Rough figures, taken from calculations and perturbed at random.

The approximate r2SCAN number for the segregation energy (from the interior of Si) of the copper interstitial defect at the interface formed by Si<sub>0.5</sub>Ge<sub>0.5</sub> on the (111) face of silicon (1.95×10¹⁴ per cm²) (remark: another sort of site lies lower; the alloy is an ordered stand-in) is 0.0 eV.
With the approximate r²SCAN+rVV10 with HSE06 band edges functional, the conduction offset (film less substrate) for P63/mmc MoS2(0001) on Pna21 CdP2(100) works out to about -1.7 eV.
In this work, the top of the highest hop in which the guest moves for migration of the N<sub>Si</sub>–V<sub>Si</sub> pair in silicon carbide (F-43m, 3C, singly positive, unpaired electrons: 2) (remark: In r2SCAN a form with the empty site further from the guest, or the host further rearranged, lies up to 0.4 eV below the lowest compact form; In r2SCAN the search met a form with two or more host atoms on other elements' sites, 6.0 eV under the path's top; The r2SCAN search in 128 sites also met a path whose top is at only about 4.5 eV) at the approximate r2SCAN level is about 5.9 eV.
Approximate r2SCAN puts the segregation energy (from the interior of Si) for Ga in place of Ge or Si at the interface of Si0.5Ge0.5 on Si(110) (1.19×10¹⁴ per cm²) (remark: the alloy is an ordered stand-in) at about -0.26 eV.
According to approximate r2SCAN, the energy relative to the main interface site (in place of In, in the second atomic layer of In0.5Ga0.5As) for Sn in place of Ga or In at the interface of In0.5Ga0.5As on InP(001) (1.43×10¹⁴ per cm²) equals 0.0 eV.
Note on O in place of As or P at the interface of In0.5Al0.5As on InP(001) (1.43×10¹⁴ per cm²): partition energy (inside In0.5Al0.5As less inside InP) with approximate r2SCAN is -0.77 eV.
At the approximate PBE0 level, the transition level above valence band (-2/-3) for the Sr-Ta pair (Sr<sub>Hf</sub>–Ta<sub>Hf</sub>) in monoclinic hafnium dioxide is 6.73 eV.
The approximate HSE06+SOC value of the hole barrier from the first layer into the second for the In<sub>0.0625</sub>Ga<sub>0.9375</sub>As<sub>0.4375</sub>Sb<sub>0.5625</sub>/In<sub>0.8125</sub>Ga<sub>0.1875</sub>As<sub>0.3125</sub>Sb<sub>0.6875</sub> heterojunction, pseudomorphic on GaSb(001) (remark: a layer has next to no gap) is about -0.1 eV.
Note on Ca migration by the interstitial mechanism in InP (F-43m, zinc-blende, charge +2): migration barrier (in all three dimensions) with approximate r2SCAN is 0.95 eV.
For bromine in aluminum at 550 K, the segregation energy at the deepest site expected from approximate r2SCAN is -1.79 eV.
According to approximate r2SCAN, the binding energy (positive if they attract) (Mg_Si(-2) + vanadium_Si(0) → Mg_Si–vanadium_Si(-2)) for the complex formed by Mg at the Si position and vanadium at the Si position in 4H-silicon carbide equals about 0.5 eV.
Estimated transition level above valence band (+1/-1) for the N-Sn pair (N<sub>O</sub>–Sn<sub>Hf</sub>) in monoclinic hafnium dioxide (approximate PBE0): about 1.89 eV.
This section concerns a Σ5(310) grain boundary in Rh with B in hole 1, whose segregation energy per defect in approximate r2SCAN is about -0.8 eV.
This section concerns the interface of Si<sub>0.75</sub>Ge<sub>0.25</sub> grown on (110) silicon (remark: the alloy is an ordered stand-in), whose valence band offset (Si0.75Ge0.25 less Si) in approximate HSE06 is 0.03 eV.
Approximate HSE06+SOC segregation energy from the bulk for the In-for-Si substitution in layer 2 of a-Ti<sub>0.50</sub>(Si,Ge)0.50/Si<sub>0.5</sub>Ge<sub>0.5</sub> interface sample 3 (site 2, NN: 2 Ge + 2 Si): about -0.95 eV.
